Properties predicted by machine learning for real and hypothetical materials:

Compound & Space group & Method & n(0) \\
\hline
Pb2NiWO6 & Fm-3m & ML-r²SCAN+U shifted to the HSE06 gap & 2.50 \\
C$_4$H$_3$FeI$_2$N$_2$ & P2$_1$/c & ML-r²SCAN+rVV10 shifted to the HSE06 gap & 2.02 \\
ZnNi$_3$O$_4$ & P4$_2$/nnm & ML-r²SCAN+U shifted to the HSE06 gap & 2.23 \\
C10H20N6ZnO8W2 & P-1 & ML-r²SCAN+rVV10 shifted to the HSE06 gap & 1.76 \\
Cs2W5O16 & C2/c & ML-r²SCAN shifted to the HSE06 gap & 2.09 \\
Ga$_3$TePOs$_2$ & P2$_1$/c & ML-r²SCAN shifted to the HSE06 gap & 4.21 \\
CaTi(PO$_4$)$_2$ & C2/m & ML-r²SCAN shifted to the HSE06 gap & 1.81 \\
LiSrLaS$_3$ & P2$_1$ & ML-r²SCAN shifted to the HSE06 gap & 2.24 \\
NaCaF$_3$ & Cmcm & ML-r²SCAN+U shifted to the HSE06 gap & 1.411 \\
Na$_4$HgUO$_6$ & C2/m & ML-r²SCAN shifted to the HSE06 gap & 1.93 \\
SrBeSi$_2$N$_4$ & R$\bar{3}$m & ML-r²SCAN shifted to the HSE06 gap & 2.08 \\
N$_8$H$_{16}$F$_2$O$_2$Pt & C2/c & ML-r²SCAN+rVV10 shifted to the HSE06 gap & 1.69 \\